Machine-learning estimates, not calculations

film of TbTe(100) (Fm3̄m) on NbRuSb(100) (F4̄3m) / ML-predicted r2SCAN+rVV10 (remark: this method failed a lab check: work of separation) / work of separation W_sep 1.69 J/m^2
film of AlGaN₂(010) (Pmc2₁) [wurtzite (10-10)] on MoTe₂(0001) (P6₃/mmc) / ML-predicted r2SCAN+rVV10 / work of separation W_sep 0.49 J/m^2
Pm-3n Nb3Ge(111) on Pm-3m HoTl(100) / ML-predicted r2SCAN+rVV10 / work of separation W_sep 3.26 J/m^2
film of BaSnO₃(110) (Pm3̄m) on CdSnAs₂(110) (I4̄2d) / ML-predicted r2SCAN+rVV10 / work of separation W_sep 1.28 J/m^2
Tl(0001)/SiC(110) (zinc blende structure) / ML-predicted r2SCAN+rVV10 (remark: this method failed its lab check) / work of separation W_sep 1.22 J/m^2
film of HfSe₃(101̄) (P2₁/m) on Na₂O(111) (Fm3̄m) / ML-predicted r2SCAN+rVV10 / work of separation W_sep 0.52 J/m^2
film of ZrN(100) (Fm3̄m) on V₃Si(100) (Pm3̄n) / ML-predicted r2SCAN+rVV10 / work of separation W_sep 3.58 J/m^2
film of Ti₈C₅(011̄2) (R3̄m) on CdZnTe₂(112) (P4̄m2) [zincblende (110)] / ML-predicted r2SCAN+rVV10 (remark: this method failed a lab check: work of separation) / work of separation W_sep 1.46 J/m^2
film of SrHg(110) (Pm3̄m) on CuGaSe₂(101) (I4̄2d) / ML-predicted r2SCAN+rVV10 (remark: this method failed a lab check: work of separation) / work of separation W_sep 1.44 J/m^2
film of HoHg(100) (Pm3̄m) on Cu₂ZnSiTe₄(001) (I4̄2m) / ML-predicted r2SCAN+rVV10 (remark: this method failed a lab check: work of separation) / work of separation W_sep 2.43 J/m^2
film of CuSe₂(101) (Pnnm) on Ti(0001) (P6₃/mmc) / ML-predicted r2SCAN+rVV10 / work of separation W_sep 4.16 J/m^2
film of NaYS₂(0001) (R3̄m) on BiI₃(0001) (R3̄) / ML-predicted r2SCAN+rVV10 / work of separation W_sep 0.35 J/m^2
Al(111)/Al-terminated Ti₂AlN(0001) (211 MAX structure) / ML-predicted r2SCAN+rVV10 (remark: this method has passed no lab check, and failed one on pairs that react) / work of separation W_sep 2.13 J/m^2
film of TiAl₃(001) (I4/mmm) on Nb₃Sn(100) (Pm3̄n) / ML-predicted r2SCAN+rVV10 / work of separation W_sep 3.61 J/m^2
Pnma FeB(001) on P6/mmm VB2(10-12) / ML-predicted r2SCAN+rVV10 / work of separation W_sep 3.84 J/m^2
Sr(111)/NbB(111) (CrB structure) / ML-predicted r2SCAN+rVV10 (remark: this method has passed no lab check, and failed one on pairs that react) / work of separation W_sep 2 J/m^2